NaV3Ni7 (space group C2) / ML-r²SCAN+U (remark: without LO-TO splitting) / top optical phonon 348 cm⁻¹
BL NbI2 / ML-r²SCAN+rVV10 (remark: this method failed a lab check) / work of separation 0.24 J/m²
ordered ZnWSe2.5S2.5 (space group R3) / ML-HSE06 / predicted band gap 1.9 eV
ScSn2 on In2AsP(001) / ML-r²SCAN / interface energy -0.1 J/m²
La2WO6 (space group Ccce), (131) surface / ML-r²SCAN / surface energy 0.7 J/m²
interface between Ca5Si3 and CdTe (001) / ML-r²SCAN / interface energy -1.3 J/m²
Pr2O2Se (01-11) deposited on ScAlN2 (110) [wurtzite (10-10)] / ML-r²SCAN+rVV10 with HSE06 band edges (remark: 4f levels left out) / valence offset (film less substrate) 0.3 eV
ScTaO4 (space group P2/c) / ML-r²SCAN / mean lattice thermal conductivity with one isotope of each element at 300 K by the Boltzmann equation in r2SCAN 10 W/(m K)